None of the values below was calculated or measured; each is a machine-learned estimate of what the named method would yield. Some random noise has been added.

If ML-estimated r2SCAN+rVV10 is used for a film of AgMg(110) on In2O3(110) (bixbyite structure) with 3.4 S atoms per square nanometre at the interface (remark: this method failed a lab check: a work of adhesion's change between two substrates), the resulting relaxed work of separation is about 1.8 J/m².
Within ML-estimated r2SCAN+rVV10, the relaxed separation work (lower of the values for leaving the impurity on the film or on the substrate) for the Re(0001)/SnO2(101) (rutile structure) boundary decorated with N at 5.5 atoms per nm² (remark: this method failed a lab check: a work of adhesion's change between two substrates) comes to 2.0 J/m².
Evaluating the relaxed work of separation for the In(101)/rock salt-type LiF(110) junction incorporating 6.7e14 atoms/cm² of Ti (remark: this method failed a lab check: a work of adhesion's change between two substrates) with ML-estimated r2SCAN+rVV10 gives 1.1 J/m2.
Result for the Ag(001)/tungsten carbide-type TaN(10-10) boundary decorated with a sheet density of 1.3e15 B atoms per cm² (remark: not checked against measurements), ML-estimated r2SCAN level, relaxed work of separation: 1.3 J/m².
[ML-estimated r2SCAN] The work of separation (relaxed, with the impurity staying on whichever surface gives the lower energy) for Cu(001)/rock salt-type NbC(110) with B impurities at 9.7e14 cm⁻² between film and substrate (remark: not checked against measurements) is 2.4 J/m2.
Checked the ML-estimated r2SCAN film-substrate work of separation (including relaxation, with the impurity remaining on the surface where it is more stable) for Sb(0001) deposited over 3.0 atoms/nm² of F on wurtzite-type ZnO(10-10) (remark: not checked against measurements) and got 0.6 J/m2.
With exchange and correlation described by ML-estimated r2SCAN, the work of separation after relaxation for the K(110)-on-tungsten carbide-type MoC(10-11) interface carrying 1.4e15 atoms/cm² of S (remark: not checked against measurements) is 2.2 J/m².
For reference, the ML-estimated r2SCAN work of adhesion (energy per area to part the interface into relaxed surfaces, leaving the impurity where the energy is lower) for the Ca(111)-on-Al-ended V2AlC(0001) (211 MAX structure) interface carrying H impurities at 4.3e14 cm⁻² (remark: not checked against measurements) is 1.5 J/m2.
In this work, the relaxed work of separation for Mo2C(111) (ζ-Fe2N structure) covered first with 6.1e14 Ti atoms per square centimetre and then with Ag(001) (remark: this method has passed no lab check, and failed one on pairs that react) at the ML-estimated r2SCAN+rVV10 level is 3.0 J/m².
When a film of Au(001) on NaF(001) (rock salt structure) with B at 6.7 atoms per nm² at the interface (remark: not checked against measurements) is treated with ML-estimated r2SCAN, the relaxed interfacial work of separation is 0.2 J/m2.
The table lists the ML-estimated r2SCAN+rVV10 interfacial work of separation for the Rh(001)/La2SiO5(-101) (X1 oxyorthosilicate structure) interface after the addition of Cl at an areal density of 11.0 nm^-2 (remark: this method failed a lab check: a work of adhesion's change between two substrates) as 1.1 J/m².
System: the Nb(110)-on-BaO-ended BaTiO3(001) (cubic perovskite structure) interface carrying 9.5 atoms of N per square nanometre (remark: this method failed a lab check: a work of adhesion's change between two substrates); functional: ML-estimated r2SCAN+rVV10; interfacial work of separation (both surfaces relaxed, impurity retained by the one that binds it more strongly): 1.3 J/m².
